Estimated by a model fitted to DFT

baddeleyite-type HfO2, C in an interstitial position adjacent to vanadium in an interstitial position | surrogate DFT-HSE06 | binding energy E_b (> 0 is attractive) for (C_i-vanadium_i)••••••• from C_i•••• + vanadium_i••• -2.02 eV
ZnGaInO4 (P2/m), S-Si pair (S_O–Si_Ga), alloy in an ordered configuration | ML-DFT-HSE06 | binding energy E_b (> 0 is attractive) for neutral pair from neutral constituents -0.19 eV
h-BN, B-Fe pair (B_N–Fe_B) | ML-predicted DFT-HSE06 | binding energy E_b (> 0 is attractive) for (B_N-Fe_B)× from B_N× + Fe_B× 1.9 eV
cubic diamond (C), Al-Na pair (Al_C–Na_i) | ML-predicted DFT-HSE06 (remark: shallow levels aren't counted) | ε(1+/0) − E_v 0.4 eV
zinc-blende Si0.5Ge0.5 (F-43m), O-Sn pair (O_Ge–Sn_Ge), alloy in an ordered configuration | ML-estimated DFT-HSE06 (remark: shallow levels aren't counted) | ε(2+/1+) − E_v 0.24 eV
zinc-blende ZnSe (F-43m), As on Zn's site next to Se on Zn's site | surrogate DFT-HSE06 | binding energy E_b (> 0 is attractive) for (As_Zn-Se_Zn)′ from As_Zn′ + Se_Zn× 0.47 eV
ZB GaAs, C-N pair (C_Ga–N_i) | ML-predicted DFT-HSE06 (remark: shallow levels aren't counted) | ε(1+/0) − E_v 0.16 eV
diamond cubic Si (Fd-3m), O-Cu pair (O_Si–Cu_i) | estimated DFT-HSE06 (remark: shallow levels aren't counted) | ε(1+/0) − E_v 0.58 eV